# Machine-learning estimates for possibly hypothetical materials

## amorphous Si40Ge23In37
ML-r2SCAN results
remark: a learned potential made the glass
low-frequency dielectric constant: 22.8

## melt-quenched amorphous 81.9MgO-6.4Al2O3-11.7SiO2 (mol%)
ML-r2SCAN results
remark: a learned potential made the glass
low-frequency dielectric constant: 9.2

## amorphous Si57Al29Hf14 oxide
ML-r2SCAN results
remark: a learned potential made the glass
low-frequency dielectric constant: 6.09

## melt-quenched amorphous 68.1Ta2O5-11.8ZnO-10.1HfO2-10.1BaO (mol%)
ML-r2SCAN results
remark: a learned potential made the glass
low-frequency dielectric constant: 18.6